Estimated by a model fitted to DFT

Fm-3m Pd(100) on Pm-3n V3Si(111)
functional: ML-predicted r²SCAN+rVV10
work of interfacial separation: 4.72 J m⁻²

P-3m1 La2O3(0001) on I41/a SrZnF4(112)
functional: ML-predicted r²SCAN+rVV10
work of interfacial separation: 1.46 J m⁻²

P4/nmm LaCuOSe(100) on P63/mmc SrCuAs(10-10)
functional: ML-predicted r²SCAN+rVV10
work of interfacial separation: 1.04 J m⁻²

TiB(001)/AlInAs2(001) [zincblende (100)] junction
functional: ML-predicted r²SCAN+rVV10
remark: this method failed a lab check: work of separation
work of interfacial separation: 2.65 J m⁻²

C2/m CuAl(001) on R-3m Ge4As2Te7(0001)
functional: ML-predicted r²SCAN+rVV10
remark: this method failed a lab check: work of separation
work of interfacial separation: 1.04 J m⁻²

MnTe(10-10)/BiSe2(10-1) junction
functional: ML-predicted r²SCAN+rVV10
work of interfacial separation: 0.86 J m⁻²

Ag(100)/Nd2O2Se(0001) junction
functional: ML-predicted r²SCAN+rVV10
remark: this method failed a lab check: work of separation
work of interfacial separation: 0.84 J m⁻²

cubic ZnS(111)B/SnSb2Te4(0001) junction
functional: ML-predicted r²SCAN+rVV10
work of interfacial separation: 0.34 J m⁻²

NbIr(110)/MgB2(10-11) junction
functional: ML-predicted r²SCAN+rVV10
work of interfacial separation: 4.32 J m⁻²

Nb2GaC(10-10)/K2PtS2(011) junction
functional: ML-predicted r²SCAN+rVV10
remark: this method failed a lab check: work of separation
work of interfacial separation: 0.61 J m⁻²

Sr(001) on MoO2(100) (tugarinovite structure)
functional: ML-predicted r²SCAN+rVV10
remark: this method has passed no lab check, and failed one on pairs that react
work of separation (WoS): 1.96 J m⁻²

Ti3AlN(110)/ThOSe(001) junction
functional: ML-predicted r²SCAN+rVV10
remark: this method failed a lab check: work of separation
work of interfacial separation: 1.81 J m⁻²

Ca(111) on MoB2(01−12) (rhombohedral MoB2 structure)
functional: ML-predicted r²SCAN+rVV10
remark: this method has passed no lab check, and failed one on pairs that react
work of separation (WoS): 2.36 J m⁻²

YbSi2(11-21)/GaP(110) junction
functional: ML-predicted r²SCAN+rVV10
remark: this method failed a lab check: work of separation
work of interfacial separation: 1.21 J m⁻²

FePd(101)/CrB4(100) junction
functional: ML-predicted r²SCAN+rVV10
work of interfacial separation: 4.09 J m⁻²

ScGe(111)/BaAgP(10-10) junction
functional: ML-predicted r²SCAN+rVV10
remark: this method failed a lab check: work of separation
work of interfacial separation: 0.98 J m⁻²

Nb5Se4(110)/TiC(100) junction
functional: ML-predicted r²SCAN+rVV10
work of interfacial separation: 1.2 J m⁻²

P-3m1 HfTe2(0001) on P2/c ZnWO4(010)
functional: ML-predicted r²SCAN+rVV10
remark: this method failed a lab check: work of separation
work of interfacial separation: 0.34 J m⁻²

Ti2InN(0001)/MnS(100) junction
functional: ML-predicted r²SCAN+rVV10
remark: this method failed a lab check: work of separation
work of interfacial separation: 2.7 J m⁻²

Cr3C(011)/Nb2AlC(0001) junction
functional: ML-predicted r²SCAN+rVV10
work of interfacial separation: 5.25 J m⁻²

Bi2Ru2O7(110)/BaNbO3(110) junction
functional: ML-predicted r²SCAN+rVV10
work of interfacial separation: 2.4 J m⁻²

P-62m CaAgAs(10-10) on Fm-3m SrS(100)
functional: ML-predicted r²SCAN+rVV10
work of interfacial separation: 0.79 J m⁻²

P63/mmc Re(0001) on I41/a BaMoO4(101)
functional: ML-predicted r²SCAN+rVV10
remark: this method failed a lab check: work of separation
work of interfacial separation: 0.81 J m⁻²

YB4(100)/Mo3Ge(111) junction
functional: ML-predicted r²SCAN+rVV10
work of interfacial separation: 3.28 J m⁻²